Machine-learning estimates, not calculations

* monoclinic ZrO2 [P21/c], N on O's site next to interstitial Cr: estimated hybrid DFT (HSE06) (remark: shallow levels aren't counted) ε(+7/+8) − E_v 0.44 eV